These calculated values have been blurred a little, so none is exact

According to approximate HSE06, N in place of one O atom next to Ti replacing a Ga atom in β-Ga2O3 has a binding energy at E_F = mid-gap of 0.11 eV.
At the approximate HSE06 level, N replacing an O atom next to a Ti atom occupying a Mg site in rock-salt MgO shows a reaction energy gain for N_O(-1) + Ti_Mg(+1) → N_O–Ti_Mg(0) of 1.53 eV.
According to approximate HSE06, Al on Sn's site next to Sb on Sn's site in rutile SnO2 has a binding energy of the 0 complex of 0.97 eV.
At the approximate HSE06 level, Be on Si's site next to vanadium (V, which isn't a vacancy) on Si's site in 4H-SiC (P63mc) shows a binding energy (positive if they attract) (Be_Si(-1) + vanadium_Si(0) → Be_Si–vanadium_Si(-1)) of 1.16 eV.
According to approximate HSE06, the 1NN complex of the Fe-on-Ga substitution with the Sn_Ga substitutional defect in wurtzite GaN (P63mc) has a binding energy evaluated at the valence band's top of 0.37 eV.
At the approximate HSE06 level, titanium replacing an aluminum atom next to interstitial hydrogen in wurtzite AlN (P63mc) shows an equilibrium binding energy at the valence band's top of -0.42 eV.
According to approximate HSE06, the Ta_Hf-H_i pair in monoclinic HfO2 (P21/c) has an equilibrium binding energy at the conduction band's bottom of 0 eV.
According to approximate HSE06, P on Si's site next to a vacancy of Si in hafnon, HfSiO4 (remark: P_Si–v_Si(-5) has rearranged away from the named sites; P_Si–v_Si(-5) may not be converged; P_Si–v_Si can rearrange into a lower defect; v_Si(-4) may not be converged; v_Si can rearrange into a lower defect) has a complex binding energy for total charge -5 of -0.63 eV.
At the approximate HSE06 level, a complex of Bi at a Si site and N on the Si site in diamond cubic Si shows a binding energy (positive if they attract) (between neutral defects) of 1.74 eV.
At the approximate HSE06 level, the nearest-neighbour pair of a vacant Al site and substitutional Ca on the Al site in α-Al2O3 (remark: Ca_Al–v_Al can rearrange into a lower defect; v_Al can rearrange into a lower defect) shows a binding energy (positive if they attract) (Ca_Al(-1) + v_Al(-2) → Ca_Al–v_Al(-3)) of 0.21 eV.
At the approximate HSE06 level, the N_O-Si_La pair in hexagonal La2O3 (remark: N_O–Si_La(+6) may not be converged; the host may rearrange around N_O(+5); N_O(+5) may not be converged) shows a complex binding energy for total charge +6 of 0.8 eV.
At the approximate HSE06 level, Y at a site normally held by Zr paired with a single Y atom replacing Zr at nearest-neighbour distance in m-ZrO2 shows a binding energy of the pair in charge state -2 of -0.19 eV.
At the approximate HSE06 level, the B_Si-Ge_Si complex in beta-Si3N4 shows an association energy for B_Si(0) + Ge_Si(0) → B_Si–Ge_Si(0) of 0.44 eV.
At the approximate HSE06 level, F on S's site next to F on S's site in bulk 2H-MoS2 shows a charge-conserving binding energy for F_S(-1) + F_S(0) → F_S–F_S(-1) of 0.16 eV.